{"formula": "Rb4LaCe3Te8", "sg": "P4122", "xc": "ML-r²SCAN+rVV10 shifted to the HSE06 gap", "index of refraction for c-polarized light (589 nm)": 2.27}
{"formula": "Fm-3m Rh(110) on P63/mcm Mn5Ge3(0001)", "xc": "ML-r²SCAN+rVV10", "Φ(Rh) − Φ(Mn5Ge3) [eV]": 0.83}
{"formula": "MgNb4Te8", "sg": "F-43m", "xc": "ML-r²SCAN+rVV10", "universal anisotropy index A^U": 0.150}
{"formula": "Rb4Sr2SnTe2Se3S", "sg": "Cc", "xc": "ML-r²SCAN+rVV10", "predicted Eg^dir (with SOC) [eV]": 1.93}
{"formula": "C8H4N8Tl2", "sg": "C2/c", "xc": "ML-r²SCAN+rVV10 shifted to the HSE06 gap", "n at 589 nm": 2.04}
{"formula": "ordered Ga2Se2.5S0.5", "sg": "C2/m", "xc": "ML-r²SCAN", "vibrational free energy F_vib at T = 1000 K [meV/atom]": -423}
{"formula": "Sn3As4", "sg": "P-43m", "xc": "ML-r²SCAN", "highest LO frequency of the IR-active modes [cm^-1]": 234}
{"formula": "CoPt2Ge4", "sg": "I422", "xc": "ML-r²SCAN", "remark": "probably metallic, and in good metals electrons carry most of the heat", "minimum phonon thermal conductivity [W m-1 K-1]": 0.798}